Rough figures, taken from calculations and perturbed at random

{"compound": "InGaZnO4", "space_group": "P2/m", "system": "Al on Ga's site next to a vacancy of Zn, an ordered alloy", "method": "approximate HSE06", "remark": "the host may rearrange around Al_Ga–v_Zn(+1); a lower state of Al_Ga–v_Zn(+1) may be missing; Al_Ga–v_Zn can rearrange into a lower defect", "+1/-2 level relative to the VBM [eV]": 1.31}